Calculated results with some random noise added

rhombohedral lanthanum aluminate, interstitial arsenic (As$_{\mathrm{i}}$) diffusion, -1 charge state / approximate DFT (r2SCAN) (remark: r2SCAN's barrier changed by -0.35 eV from the smaller supercell to the larger, so it may not be converged in the cell's size) / E$_m$ (3D) 0.7 eV
Si (silicon), copper–carbon complex (Cu$_{\mathrm{i}}$–C$_{\mathrm{Si}}$) / approximate hybrid DFT (HSE06) / pair binding energy (C$_{\mathrm{Si}}$[0] + Cu$_{\mathrm{i}}$[+1] → (C$_{\mathrm{Si}}$-Cu$_{\mathrm{i}}$)[+1], positive = bound) 0.07 eV
GaN (gallium nitride), carbon–carbon complex (C$_{\mathrm{Ga}}$–C$_{\mathrm{Ga}}$) / approximate hybrid DFT (HSE06) / pair binding energy (C$_{\mathrm{Ga}}$[+1] + C$_{\mathrm{Ga}}$[+1] + 3 e⁻ → (C$_{\mathrm{Ga}}$-C$_{\mathrm{Ga}}$)[-1], positive = bound) 2.37 eV
β-gallium oxide (space group No. 12), silicon–fluorine complex (Si$_{\mathrm{Ga}}$–F$_{\mathrm{O}}$) / approximate hybrid DFT (HSE06) / pair binding energy (F$_{\mathrm{O}}$[+1] + Si$_{\mathrm{Ga}}$[+1] → (F$_{\mathrm{O}}$-Si$_{\mathrm{Ga}}$)[+2], positive = bound) -1.08 eV
HfZrO4 (space group Pc), Al on Hf's site next to Ga on Hf's site, an ordered alloy / approximate hybrid DFT (HSE06) (remark: the host may rearrange around Al_Hf–Ga_Hf(0)) / pair binding energy (Al$_{\mathrm{Hf}}$[0] + Ga$_{\mathrm{Hf}}$[0] → (Al$_{\mathrm{Hf}}$-Ga$_{\mathrm{Hf}}$)[0], positive = bound) 1.72 eV
polar orthorhombic hafnium oxide (space group No. 29), fluorine–carbon complex (F$_{\mathrm{O}}$–C$_{\mathrm{O}}$) / approximate hybrid DFT (HSE06) / (-1/-3) defect level above the top of the valence band 5.9 eV
orthorhombic disilicon dinitride oxide, interstitial manganese (Mn$_{\mathrm{i}}$) diffusion, neutral, unpaired electrons: 3 / approximate DFT (r2SCAN) (remark: In HSE06 the form with 5 unpaired electrons is 0.12 eV lower, and its own barrier is 0.47 eV) / migration barrier height along [0 0 1] 0.68 eV
Ge (germanium), carbon-vacancy complex (V$_{\mathrm{Ge}}$–C$_{\mathrm{Ge}}$) / approximate hybrid DFT (HSE06) / pair binding energy (C$_{\mathrm{Ge}}$[0] + V$_{\mathrm{Ge}}$[-2] → (C$_{\mathrm{Ge}}$-V$_{\mathrm{Ge}}$)[-2], positive = bound) 0.18 eV
rutile SnO2 (space group P42/mnm), N on O's site next to a vacancy of O / approximate hybrid DFT (HSE06) (remark: N_O–v_O(+6) may not be converged; the host may rearrange around N_O–v_O(+6); N_O(+5) can rearrange into a lower defect; N_O(+5) may not be converged; the host may rearrange around N_O(+5)) / pair binding energy (E$_F$ at the VBM, positive = bound) -2.31 eV
alpha-alumina (space group No. 167), vacancy–nitrogen complex (V$_{\mathrm{Al}}$–N$_{\mathrm{O}}$) / approximate hybrid DFT (HSE06) (remark: N_O–v_Al can rearrange into a lower defect; v_Al can rearrange into a lower defect) / pair binding energy (N$_{\mathrm{O}}$[0] + V$_{\mathrm{Al}}$[-3] → (N$_{\mathrm{O}}$-V$_{\mathrm{Al}}$)[-3], positive = bound) 0.2 eV
2H-MoS2 (space group P63/mmc), F on S's site next to O on S's site / approximate hybrid DFT (HSE06) / pair binding energy (F$_{\mathrm{S}}$[-1] + O$_{\mathrm{S}}$[0] → (F$_{\mathrm{S}}$-O$_{\mathrm{S}}$)[-1], positive = bound) -0.25 eV
anatase titanium dioxide, interstitial hafnium (Hf$_{\mathrm{i}}$) diffusion, +4 charge state / approximate DFT (r2SCAN) / E$_m$ (3D) 2.12 eV
AlN (aluminum nitride), scandium–magnesium complex (Sc$_{\mathrm{Al}}$–Mg$_{\mathrm{Al}}$) / approximate hybrid DFT (HSE06) / pair binding energy (Mg$_{\mathrm{Al}}$[0] + Sc$_{\mathrm{Al}}$[0] → (Mg$_{\mathrm{Al}}$-Sc$_{\mathrm{Al}}$)[0], positive = bound) -0.25 eV
monoclinic ZrO2 (space group P21/c), F on O's site next to Y on Zr's site / approximate hybrid DFT (HSE06) / pair binding energy (F$_{\mathrm{O}}$[+1] + Y$_{\mathrm{Zr}}$[0] → (F$_{\mathrm{O}}$-Y$_{\mathrm{Zr}}$)[+1], positive = bound) 0.64 eV
4H-silicon carbide (space group No. 186), magnesium–carbon complex (Mg$_{\mathrm{Si}}$–C$_{\mathrm{Si}}$) / approximate hybrid DFT (HSE06) / (-1/-2) defect level above the top of the valence band 1.47 eV
ZnO (zinc oxide), sulfur–nitrogen complex (S$_{\mathrm{O}}$–N$_{\mathrm{O}}$) / approximate hybrid DFT (HSE06) (remark: N_O–S_O can rearrange into a lower defect) / pair binding energy (N$_{\mathrm{O}}$[0] + S$_{\mathrm{O}}$[0] → (N$_{\mathrm{O}}$-S$_{\mathrm{O}}$)[0], positive = bound) 0.6 eV